Within ML-HSE06+SOC, the Si1−xGex (x = 0.34375)/MgS heterojunction, strained to Ge (001) (remark: this method failed a lab check) is found to have an electron barrier from the first layer into the second of 0.7 eV.
YHoMg4Zn2Sn (#160) was studied in ML-r²SCAN, where its formation energy equals -0.3 eV per atom.
Ba2Ca3NiCu4(151) surface (#63) was studied in ML-r²SCAN, where its work function equals 2.5 eV.
Within an ML model of a dielectric-dependent hybrid+SOC, the β-(AlxIn1−x)2O3 (x = 0.75)/β-Al1.25In0.5Ga0.25O3 heterojunction, strained to β-Al0.25Ga1.75O3 (−201) (remark: this method failed a lab check) is found to have a hole barrier from the first layer into the second of -0.2 eV.